| crystal | symmetry | method | incompressibility [GPa] |
|---|---|---|---|
| SrLa2GaN | P4/mmm | ML-r2SCAN+rVV10 | 63 |
| Ba10Be2Hg3S15 | C2/m | ML-r2SCAN+rVV10 | 44.8 |
| Sr4Sn5PdPt | R3 | ML-DFT-r2SCAN | 49.2 |
| Mn3Cd2Mo9Au2 | P-1 | ML-DFT-r2SCAN | 163 |
| Hf2UAl6W9C5 | R-3m | ML-DFT-r2SCAN | 219 |
| Ge2AsS2 | C2/m | ML-DFT-r2SCAN | 28.0 |
| Ca2Ni4GaSi3 | P-4m2 | ML-DFT-r2SCAN | 118 |
| SrZnAlO3 | P3 | ML-DFT-r2SCAN | 92 |